According to ML-HSE06 + spin-orbit coupling, AlP/Al0.5Ga0.5P on In0.3125Ga0.6875As(001) (remark: this method failed a lab check) has a conduction-band edge of Al₀.₅Ga₀.₅P above that of AlP of 0.2 eV. According to ML-HSE06 + spin-orbit coupling, In0.3125Al0.6875Sb/GaAs0.5Sb0.5 on In0.375Ga0.625Sb(001) (remark: this method failed a lab check) has a conduction-band edge of GaAs₀.₅Sb₀.₅ above that of In₀.₃₁₂₅Al₀.₆₈₇₅Sb of -1.1 eV. According to ML-HSE06 + spin-orbit coupling, In0.375Ga0.625As0.875Sb0.125/Al0.25Ga0.75As0.0625Sb0.9375 on InP(001) (remark: this method failed a lab check) has a conduction-band edge of Al₀.₂₅Ga₀.₇₅As₀.₀₆₂₅Sb₀.₉₃₇₅ above that of In₀.₃₇₅Ga₀.₆₂₅As₀.₈₇₅Sb₀.₁₂₅ of 0.9 eV. According to ML-HSE06 + spin-orbit coupling, the In₀.₅₆₂₅Al₀.₁₈₇₅Ga₀.₂₅Sb₀.₅P₀.₅/Hg₀.₁₈₇₅Zn₀.₈₁₂₅Se₀.₈₇₅Te₀.₁₂₅ heterojunction on a (001) In₀.₃₇₅Ga₀.₆₂₅As substrate (remark: this method failed a lab check) has a conduction-band edge of Hg₀.₁₈₇₅Zn₀.₈₁₂₅Se₀.₈₇₅Te₀.₁₂₅ above that of In₀.₅₆₂₅Al₀.₁₈₇₅Ga₀.₂₅Sb₀.₅P₀.₅ of -0.4 eV. At the ML-HSE06 + spin-orbit coupling level, the In₀.₁₈₇₅Al₀.₁₂₅Ga₀.₆₈₇₅As₀.₁₂₅P₀.₈₇₅/AlAs heterojunction on a (001) GaAs substrate (remark: this method failed a lab check) shows a conduction-band edge of AlAs above that of In₀.₁₈₇₅Al₀.₁₂₅Ga₀.₆₈₇₅As₀.₁₂₅P₀.₈₇₅ of -0.1 eV. According to ML-HSE06 + spin-orbit coupling, InP/In0.875Al0.0625Ga0.0625P on InP(001) (remark: this method failed a lab check) has a conduction-band edge of In₀.₈₇₅Al₀.₀₆₂₅Ga₀.₀₆₂₅P above that of InP of 0.1 eV. At the ML-HSE06 + spin-orbit coupling level, the Ge/InₓAl₁₋ₓAs (x = 0.4375) heterojunction on a (110) GaAs substrate (remark: this method failed a lab check) shows a conduction-band edge of In₀.₄₃₇₅Al₀.₅₆₂₅As above that of Ge of 0.1 eV. At the ML-HSE06 + spin-orbit coupling level, the Al₀.₀₆₂₅Ga₀.₉₃₇₅As₀.₇₅P₀.₂₅/HgₓZn₁₋ₓSe (x = 0.3125) heterojunction on a (001) GaAs substrate (remark: this method failed a lab check) shows a conduction-band edge of Hg₀.₃₁₂₅Zn₀.₆₈₇₅Se above that of Al₀.₀₆₂₅Ga₀.₉₃₇₅As₀.₇₅P₀.₂₅ of -0.7 eV. According to ML-HSE06 + spin-orbit coupling, the AlAs₁₋ₓPₓ (x = 0.3125)/AlAs₁₋ₓPₓ (x = 0.125) heterojunction on a (001) Al₀.₇₅Ga₀.₂₅As substrate (remark: this method failed a lab check) has a conduction-band edge of AlAs₀.₈₇₅P₀.₁₂₅ above that of AlAs₀.₆₈₇₅P₀.₃₁₂₅ of 0.1 eV. According to ML-HSE06 + spin-orbit coupling, the In₀.₃₁₂₅Ga₀.₆₈₇₅As₀.₉₃₇₅P₀.₀₆₂₅/InP heterojunction on a (110) InP substrate (remark: this method failed a lab check) has a conduction-band edge of InP above that of In₀.₃₁₂₅Ga₀.₆₈₇₅As₀.₉₃₇₅P₀.₀₆₂₅ of 0.3 eV. According to ML-HSE06 + spin-orbit coupling, the AlAs₁₋ₓSbₓ (x = 0.25)/CdₓMg₁₋ₓSe (x = 0.5625) heterojunction on a (001) In₀.₁₂₅Al₀.₈₇₅As substrate (remark: this method failed a lab check) has a conduction-band edge of Cd₀.₅₆₂₅Mg₀.₄₃₇₅Se above that of AlAs₀.₇₅Sb₀.₂₅ of -0.5 eV. According to ML-HSE06 + spin-orbit coupling, the ZnₓCd₁₋ₓSe (x = 0.5)/InP heterojunction on a (001) InP substrate (remark: this method failed a lab check) has a conduction-band edge of InP above that of Zn₀.₅Cd₀.₅Se of 0.0 eV. According to ML-HSE06 + spin-orbit coupling, In0.625Al0.375P/In0.0625Al0.9375As0.5625P0.4375 on AlAs(001) (remark: this method failed a lab check) has a conduction-band edge of In₀.₀₆₂₅Al₀.₉₃₇₅As₀.₅₆₂₅P₀.₄₃₇₅ above that of In₀.₆₂₅Al₀.₃₇₅P of -0.3 eV. According to ML-HSE06 + spin-orbit coupling, the InₓAl₁₋ₓAs (x = 0.5)/Cd₀.₆₂₅Mg₀.₃₇₅S₀.₆₈₇₅Se₀.₂₅Te₀.₀₆₂₅ heterojunction on a (001) Cd₀.₁₂₅Mg₀.₈₇₅Se₀.₅Te₀.₅ substrate (remark: this method failed a lab check) has a conduction-band edge of Cd₀.₆₂₅Mg₀.₃₇₅S₀.₆₈₇₅Se₀.₂₅Te₀.₀₆₂₅ above that of In₀.₅Al₀.₅As of 0.0 eV. According to ML-HSE06 + spin-orbit coupling, Zn0.3125Cd0.6875Se/In0.625Ga0.375As on InP(001) (remark: this method failed a lab check) has a conduction-band edge of In₀.₆₂₅Ga₀.₃₇₅As above that of Zn₀.₃₁₂₅Cd₀.₆₈₇₅Se of -0.2 eV. At the ML-HSE06 + spin-orbit coupling level, Al0.75Ga0.25As/In0.5Al0.5As on AlP(001) (remark: this method failed a lab check) shows a conduction-band edge of In₀.₅Al₀.₅As above that of Al₀.₇₅Ga₀.₂₅As of -0.1 eV. At the ML-HSE06 + spin-orbit coupling level, the InₓGa₁₋ₓP (x = 0.5)/In₀.₄₃₇₅Al₀.₃₁₂₅Ga₀.₂₅P heterojunction on a (001) GaAs substrate (remark: this method failed a lab check) shows a conduction-band edge of In₀.₄₃₇₅Al₀.₃₁₂₅Ga₀.₂₅P above that of In₀.₅Ga₀.₅P of 0.0 eV. At the ML-HSE06 + spin-orbit coupling level, the ZnₓCd₁₋ₓSe (x = 0.6875)/HgₓMg₁₋ₓSe (x = 0.5) heterojunction on a (001) Zn₀.₇₅Cd₀.₂₅Se substrate (remark: this method failed a lab check) shows a conduction-band edge of Hg₀.₅Mg₀.₅Se above that of Zn₀.₆₈₇₅Cd₀.₃₁₂₅Se of -0.6 eV. According to ML-HSE06 + spin-orbit coupling, In0.5Ga0.5Sb/In0.375Al0.1875Ga0.4375Sb on InP(001) (remark: this method failed a lab check) has a conduction-band edge of In₀.₃₇₅Al₀.₁₈₇₅Ga₀.₄₃₇₅Sb above that of In₀.₅Ga₀.₅Sb of 0.1 eV. According to ML-HSE06 + spin-orbit coupling, AlAs/Al0.6875Ga0.3125As0.125P0.875 on GaAs(110) (remark: this method failed a lab check) has a conduction-band edge of Al₀.₆₈₇₅Ga₀.₃₁₂₅As₀.₁₂₅P₀.₈₇₅ above that of AlAs of -0.1 eV. According to ML-HSE06 + spin-orbit coupling, In0.1875Ga0.8125As/GaAs0.8125P0.1875 on Al0.9375Ga0.0625P(001) (remark: this method failed a lab check) has a conduction-band edge of GaAs₀.₈₁₂₅P₀.₁₈₇₅ above that of In₀.₁₈₇₅Ga₀.₈₁₂₅As of 0.3 eV. At the ML-HSE06 + spin-orbit coupling level, the AlAs₁₋ₓPₓ (x = 0.75)/In₀.₃₁₂₅Al₀.₃₇₅Ga₀.₃₁₂₅As heterojunction on a (001) In₀.₁₂₅Al₀.₈₇₅As substrate (remark: this method failed a lab check) shows a conduction-band edge of In₀.₃₁₂₅Al₀.₃₇₅Ga₀.₃₁₂₅As above that of AlAs₀.₂₅P₀.₇₅ of 0.3 eV. According to ML-HSE06 + spin-orbit coupling, the In₀.₅Ga₀.₅As₀.₉₃₇₅P₀.₀₆₂₅/ZnS heterojunction on a (001) GaAs substrate (remark: this method failed a lab check) has a conduction-band edge of ZnS above that of In₀.₅Ga₀.₅As₀.₉₃₇₅P₀.₀₆₂₅ of 0.5 eV. At the ML-HSE06 + spin-orbit coupling level, the In₀.₃₁₂₅Ga₀.₆₈₇₅As₀.₅₆₂₅Sb₀.₄₃₇₅/AlAs heterojunction on a (001) GaSb substrate (remark: this method failed a lab check) shows a conduction-band edge of AlAs above that of In₀.₃₁₂₅Ga₀.₆₈₇₅As₀.₅₆₂₅Sb₀.₄₃₇₅ of 0.4 eV.